Estimates from a network trained on simulations for real and hypothetical materials

crystal & symmetry & system & functional & remark & result \\
\hline
ScPd3 on F-terminated diamond(111) & - & - & ML-r2SCAN with HSE06 band edges & this method failed a lab check & barrier height Φ$_{Bn}$ 0.6 eV \\
monolayer GeS on Os(10-10) & - & - & ML-r2SCAN+rVV10 & - & unrelaxed W$_{sep}$ 3.5 J/m2 \\
Li2RaTe2 & P-3m1 & (01-11) surface & ML-DFT (r2SCAN) & - & E$_{vac}$ − E$_{VBM}$ 4.6 eV \\
monolayer HfS$_2$ in contact with NiSi$_2$(110) & - & - & ML-r2SCAN+rVV10 & - & unrelaxed W$_{sep}$ 0.4 J/m2 \\